Machine-learning estimates, not calculations

film of LaNi2 (100) on TaO2 (110)
functional: ML-estimated r²SCAN+rVV10
work of separation: 2.2 J/m²

film of cubic La (110) on FeAl6 (100)
functional: ML-estimated r²SCAN+rVV10
work of separation: 2.6 J/m²

film of ZrB2 (0001) on orthorhombic CsPbBr3 (010)
functional: ML-estimated r²SCAN+rVV10
remark: this method failed a lab check: work of separation
work of separation: 2 J/m²

Pnnm CrB4(100) on Pm-3m YMg(110)
functional: ML-estimated r²SCAN+rVV10
work of separation: 4.1 J/m²

film of YAg (111) on PdAs2 (111)
functional: ML-estimated r²SCAN+rVV10
work of separation: 3.7 J/m²

film of SrMg2Bi2 (0001) on InAs (110)
functional: ML-estimated r²SCAN+rVV10
work of separation: 0.7 J/m²

film of Sr (0001) on MnIr (112)
functional: ML-estimated r²SCAN+rVV10
work of separation: 2.6 J/m²

film of monoclinic MoTe2 (001) on CaSb2O6 (10-11)
functional: ML-estimated r²SCAN+rVV10
remark: this method failed a lab check: work of separation
work of separation: 0.3 J/m²

film of SiS2 (100) on BaGeO3 (001)
functional: ML-estimated r²SCAN+rVV10
work of separation: 0.2 J/m²

film of AlF3 (01-12) on CdZnTe2 (100) [zincblende (110)]
functional: ML-estimated r²SCAN+rVV10
work of separation: 0.2 J/m²

Fm-3m PrH2(110) on Fm-3m LaH2(110)
functional: ML-estimated r²SCAN+rVV10
work of separation: 1.8 J/m²

P-3m1 Ta2C(10-10) on P63/mmc Co(0001)
functional: ML-estimated r²SCAN+rVV10
work of separation: 5.2 J/m²

film of FePt (101) on RbTmS2 (10-14)
functional: ML-estimated r²SCAN+rVV10
remark: this method failed a lab check: work of separation
work of separation: 1.4 J/m²

film of BaB2Se6 (001) on Rb3AuO (110)
functional: ML-estimated r²SCAN+rVV10
work of separation: 0.3 J/m²

film of Y2BiO2 (101) on CrB (010)
functional: ML-estimated r²SCAN+rVV10
work of separation: 1.9 J/m²

film of LaRu2 (100) on cubic CsPbBr3 (100)
functional: ML-estimated r²SCAN+rVV10
remark: this method failed a lab check: work of separation
work of separation: 1.3 J/m²